Task: estimate the ML-DFT (r2SCAN) result for monoclinic gadolinium metaborate (GdB<sub>3</sub>O<sub>6</sub>) [C2].
Answer: high-frequency dielectric constant 2.9

Task: estimate the ML-DFT (r2SCAN) result for orthorhombic strontium pyrotantalate (Sr<sub>2</sub>Ta<sub>2</sub>O<sub>7</sub>) [Imma].
Answer: high-frequency dielectric constant 4.3